Estimates for ideal, clean interfaces

[ML-estimated r2SCAN+rVV10] film of body-centered cubic K(110) on rhombohedral YOF(0001) (remark: this method failed a lab check: work of separation): work of separation (WoS) = 0.34 J m⁻²
[ML-estimated r2SCAN+rVV10] film of hexagonal Pt₂Ge(101̄1) on tetragonal BaTe₂(112) (remark: this method failed a lab check: work of separation): work of separation (WoS) = 1.37 J m⁻²
[ML-estimated r2SCAN+rVV10] P4/mbm Ta3B2(100) on Pnma HfSi(001): work of separation (WoS) = 3.61 J m⁻²
[ML-estimated r2SCAN+rVV10] film of hexagonal SrAs(101̄0) on cubic CsAu(110): work of separation (WoS) = 0.72 J m⁻²
[ML-estimated r2SCAN+rVV10] film of hexagonal Re(101̄1) on trigonal GaPO₄(101̄0) (remark: this method failed a lab check: work of separation): work of separation (WoS) = 1.42 J m⁻²
[ML-estimated r2SCAN+rVV10] YVO₄(110)/Ba(110) interface (remark: this method failed a lab check: a work of adhesion's change between two substrates): interfacial cleavage energy = 1.09 J m⁻²
[ML-estimated r2SCAN+rVV10] WSi₂(001)/La(111) interface (remark: this method has passed no lab check, and failed one on pairs that react): interfacial cleavage energy = 3.44 J m⁻²
[ML-estimated r2SCAN+rVV10] Imm2 Cu2SnTe3(010) on P63/mmc Be(0001): work of separation (WoS) = 0.94 J m⁻²
[ML-estimated r2SCAN+rVV10] Sc(0001) on W2C(101) (ζ-Fe2N structure) (remark: this method has passed no lab check, and failed one on pairs that react): interfacial cleavage energy = 4.4 J m⁻²
[ML-estimated r2SCAN+rVV10] film of orthorhombic Cr₃C₂(001) on orthorhombic Ca₂Ga₂O₅(010) (remark: this method failed a lab check: work of separation): work of separation (WoS) = 2.78 J m⁻²
[ML-estimated r2SCAN+rVV10] film of hexagonal Nb₄AlC₃(0001) on CrB-type TaB(001): work of separation (WoS) = 4.65 J m⁻²
[ML-estimated r2SCAN+rVV10] Pm-3m ZrIr3(100) on Cmc21 Bi2SiO5(100) (remark: this method failed a lab check: work of separation): work of separation (WoS) = 3.13 J m⁻²
[ML-estimated r2SCAN+rVV10] film of tetragonal MnO₂(101) on hexagonal CdSe(101̄0): work of separation (WoS) = 0.81 J m⁻²
[ML-estimated r2SCAN+rVV10] film of orthorhombic SrZnO₂(001) on tetragonal Bi₂O₂Te(101): work of separation (WoS) = 0.7 J m⁻²
[ML-estimated r2SCAN+rVV10] film of cubic TiNiSn(110) on monoclinic Ga₂O₃(100): work of separation (WoS) = 1.29 J m⁻²
[ML-estimated r2SCAN+rVV10] film of orthorhombic YGe(001) on body-centered cubic Mo(110): work of separation (WoS) = 2.89 J m⁻²
[ML-estimated r2SCAN+rVV10] film of orthorhombic NiGe(101) on hexagonal YCu₅(112̄1): work of separation (WoS) = 2.94 J m⁻²
[ML-estimated r2SCAN+rVV10] NaTaO₃(010)/Ga(010) interface (remark: this method failed a lab check: a work of adhesion's change between two substrates): interfacial cleavage energy = 0.54 J m⁻²
[ML-estimated r2SCAN+rVV10] Pm-3m PrB6(111) on R-3m Sb(0001): work of separation (WoS) = 0.53 J m⁻²
[ML-estimated r2SCAN+rVV10] film of TaN(112̄0) [P6̄m2] on body-centered cubic Li(110): work of separation (WoS) = 2.55 J m⁻²
[ML-estimated r2SCAN+rVV10] rutile-type TiO₂(101)/La(001) interface (remark: this method failed a lab check: a work of adhesion's change between two substrates): interfacial cleavage energy = 2.2 J m⁻²
[ML-estimated r2SCAN+rVV10] film of rhombohedral NiS(112̄0) on orthorhombic Pd₂B(010): work of separation (WoS) = 1.44 J m⁻²
[ML-estimated r2SCAN+rVV10] film of tetragonal TaMoN(001) on orthorhombic KAs(001) (remark: this method failed a lab check: work of separation): work of separation (WoS) = 0.46 J m⁻²
[ML-estimated r2SCAN+rVV10] Pm-3m TbMg(100) on Pna21 BiInO3(100) (remark: this method failed a lab check: work of separation): work of separation (WoS) = 3.68 J m⁻²